Properties predicted by machine learning for materials that may not exist:

Crystal & Space group & Theory & Surface energy σ [J m-2] \\
\hline
trigonal ordered Sc$_{0.5}$Al$_{0.5}$N (11$\bar{2}$0) & P3m1, no. 156 & ML-DFT (r2SCAN) & 1.92 \\
rhombohedral Al$_{6}$LaTe$_{8}$ (11$\bar{2}$0) & R$\bar{3}$, no. 148 & ML-DFT (r2SCAN) & 0.25 \\